Estimated by a model fitted to DFT

## NbGa$_3$(001) (I4/mmm) on top of Sr$_3$GaN$_3$(0001) (P6$_3$/m)
estimated r²SCAN+rVV10 results
remark: this method failed a lab check: work of separation
work of separation: 1.51 J/m^2

## Ir(100) (Fm$\bar{3}$m) on top of Ta$_5$Ge$_3$(110) (I4/mcm)
estimated r²SCAN+rVV10 results
work of separation: 6.02 J/m^2

## NiAl(110) on YAlO3(010) (orthorhombic perovskite structure)
estimated r²SCAN+rVV10 results
remark: this method failed a lab check: a work of adhesion's change between two substrates
work of separation: 2.04 J/m^2

## CuAl(10$\bar{1}$) (C2/m) on top of Pd$_2$B(101) (Pnnm)
estimated r²SCAN+rVV10 results
work of separation: 2.96 J/m^2

## Cd(0001) (P6$_3$/mmc) on top of TiW(100) (Fd$\bar{3}$m) [bcc (100)]
estimated r²SCAN+rVV10 results
work of separation: 2.28 J/m^2

## Ta$_2$Se$_3$(10$\bar{1}$) (P2$_1$/m) on top of ZnAl$_2$S$_4$(110) (Fd$\bar{3}$m)
estimated r²SCAN+rVV10 results
remark: this method failed a lab check: work of separation
work of separation: 0.46 J/m^2

## FePt(001) (P4/mmm) on top of InPO$_4$(010) (Cmcm)
estimated r²SCAN+rVV10 results
remark: this method failed a lab check: work of separation
work of separation: 1.6 J/m^2

## Fd-3m YRh2(110) on P4/nmm ZrSiSe(001)
estimated r²SCAN+rVV10 results
work of separation: 1.72 J/m^2

## Zr$_3$Ge(100) (P4$_2$/n) on top of MgAl$_2$O$_4$(100) (Fd$\bar{3}$m)
estimated r²SCAN+rVV10 results
remark: this method failed a lab check: work of separation
work of separation: 2.62 J/m^2

## GdGaO$_3$(100) (Pnma) on top of K$_2$O(110) (Fm$\bar{3}$m)
estimated r²SCAN+rVV10 results
work of separation: 1.45 J/m^2

## Na$_2$PtO$_2$(001) (Immm) on top of AlGaAs$_2$(100) (P$\bar{4}$m2) [zincblende (110)]
estimated r²SCAN+rVV10 results
work of separation: 0.38 J/m^2

## ZrH$_2$(101) (I4/mmm) on top of Nb$_3$Al$_2$C(110) (P4$_1$32)
estimated r²SCAN+rVV10 results
work of separation: 2.53 J/m^2

## ZnTiO$_3$(0001) (ilmenite type)/Ir(001) interface
estimated r²SCAN+rVV10 results
remark: this method failed a lab check: a work of adhesion's change between two substrates
work of separation: 1.32 J/m^2

## TiSe$_2$(0001) (P$\bar{3}$m1) on top of Ni$_2$Ge(100) (Pnma)
estimated r²SCAN+rVV10 results
work of separation: 1.05 J/m^2

## Ni(100) (Fm$\bar{3}$m) on top of CaAg(010) (Cmcm)
estimated r²SCAN+rVV10 results
work of separation: 2.64 J/m^2

## ZnGa$_2$O$_4$(110) (Fd$\bar{3}$m) on top of ZnSe(110) (F$\bar{4}$3m)
estimated r²SCAN+rVV10 results
work of separation: 1.01 J/m^2